Neural-network predictions.

Ta3N5(001) (Cmcm)/InGaP2(100) (P-4m2) [zincblende (110)] was studied in ML-r²SCAN+rVV10 (remark: this method failed a lab check), where its interfacial work of separation equals 1.0 J/m².
C19H13N (No. 15) was studied in ML-r²SCAN+rVV10, where its m_h equals 7 m_e.
Pt3Hf on a-Al2O3, with 7 interfacial O atoms per nm² was studied in ML-r2SCAN (remark: a learned potential made the glass; this method failed a lab check), where its effective work function equals 5.8 eV.
Within an ML model of the study of a defect (r²SCAN+rVV10, against HSE06's band edges), Te substituting for In in AgHg2InS4 (No. 8) (remark: further charges may be stable) is found to have an E_f(defect) at E_F = (E_V + E_C)/2 for the most favorable chemical potentials of 0.8 eV.
SiO2/HfO2 (amorphous, oxide dipole layer with B/P = 50/50) was studied in ML-r2SCAN (remark: a learned potential made the glass; this method failed a lab check; the HfO2 is largely crystalline), where its V_th shift equals -0.36 V.
the Bi(0001)/1L-MoTe2 contact was studied in ML-r²SCAN+rVV10, where its ideal work of separation (unrelaxed) equals 0.3 J/m².
a-Al–Ge–Te–Se (10 at.% Al, 45 at.% Ge, 29 at.% Te and 16 at.% Se) was studied in an ML model of a learned potential, where its density (d) equals 4.9 g/cm³.
amorphous SiO2/HfO2 with an oxide layer of 50% Mg and 50% Tc was studied in ML-r2SCAN (remark: a learned potential made the glass; this method failed a lab check; the HfO2 is largely crystalline), where its V_th shift equals -0.30 V.
Sn15OsO32 (No. 1) was studied in ML-r2SCAN, where its formation enthalpy equals -1.8 eV per atom.
Within ML-r²SCAN+rVV10, NSeBr3(100) surface (No. 62) is found to have an IP of 6.6 eV.
Within ML-HSE06, K3ScAs2O6 (No. 164) is found to have an estimated bandgap energy of 4.6 eV.
RhO2S6 (No. 12) was studied in ML-r²SCAN+rVV10, where its plasma frequency equals 1.6 eV.
Within ML-r2SCAN, CaSe2 (P-3m1) is found to have a formation enthalpy of -1.3 eV per atom.
Within ML-r²SCAN+rVV10, LiSbO2(100) surface (No. 60) is found to have an IP of 5.6 eV.
Within an ML model of a dielectric-dependent hybrid + spin-orbit coupling, β-Al0.75Ga1.25O3/β-Al1.5Ga0.5O3 on β-Al0.5Ga1.5O3(010) (remark: this method failed a lab check) is found to have a barrier height for holes going from β-Al0.75Ga1.25O3 to β-Al1.5Ga0.5O3 of 0.2 eV.
Within ML-r2SCAN, Ba4Sr2Lu3As2PO18 (R3) (remark: without LO-TO splitting) is found to have a highest Γ-point phonon frequency of 900 cm⁻¹.